This document contains no calculations or measurements, only machine-learned estimates of what each named method would give. Some random noise has been added.

Evaluating the neutral complex binding energy for the 1NN complex of Nb at an interstitial site with a single Co interstitial in Y2O3 (Ia-3) with ML-HSE06 gives 1.28 eV.
Turning to the C interstitial and the Fe_W substitutional defect in adjacent positions in the bulk 2H-WSe2 lattice, the ML-HSE06 neutral binding energy (referenced to the two isolated neutral defects, positive if pairing is favoured) amounts to about 1.6 eV.
Based on ML-HSE06, the neutral-pair binding energy (positive when the pair is more stable than its separate neutral parts) for an extra Ru atom between lattice sites and one C atom in place of a host B atom on neighbouring sites in BAs is estimated at 0.8 eV.
ML-HSE06 puts the association energy (energy released on pairing, with all species neutral) for substitutional Sr on the Mo site next to one Br atom in place of a host S atom in monolayer MoS2 at 2.59 eV.
Density functional theory with ML-HSE06 puts the complex binding energy (sum of the two neutral formation energies minus that of the neutral pair) for the Zr interstitial as a nearest neighbour of the Ru-on-C substitution in diamond at 3.9 eV.
Applied to the S_i defect and Ni on the Ga sublattice in adjacent positions in the GaN (P63mc) lattice, ML-HSE06 gives the binding energy (neutral pair relative to its separate neutral parts, positive if bound) as 2.8 eV.
The table lists the ML-HSE06 defect binding energy (pair and separate parts all uncharged, positive means bound) for the nearest-neighbour pair of one Li atom in an interstitial position and the Te-on-N substitution in wurtzite GaN as 0.32 eV.
